The numbers that follow are not calculations or measurements: all are machine-learned estimates of what the specified method would give. Some random noise has been added.

[ML-predicted HSE06] The capture energy (drop in energy on adding one neutral interstitial to the neutral cluster) for interstitial H held at a vacant site bordered by one Se in substitutional positions in germanium is 1.9 eV.
ML-predicted HSE06 incremental interstitial binding energy for the Li interstitial added to a complex of one vacancy and one As on adjoining lattice sites in Si (remark: all defects neutral): 2.10 eV.
The short answer is that the ML-predicted r2SCAN segregation energy (final minus initial energy as the dopant leaves the semiconductor interior for the best interface site) for the NbNi3/SiGe(001) interface with Be on a host lattice site (remark: an idealized interface) is about -0.8 eV.
When the Ta(110)-on-ZrO2(101) (tetragonal zirconia structure) interface carrying 1 ML of O (remark: not checked against measurements) is treated with ML-predicted r2SCAN, the interfacial work of separation is 0.7 J/m².
[ML-predicted HSE06] The binding energy of the added interstitial for the defect in Si (Fd-3m) made by adding interstitial O to a vacancy with one P on neighbouring lattice sites (remark: all defects neutral) is 2.57 eV.
In ML-predicted HSE06, the neutral-pair binding energy (positive when the pair is more stable than its separate neutral parts) associated with one H atom in place of a host O atom and a single H interstitial on neighbouring sites in α-Al2O3 is 2.83 eV.
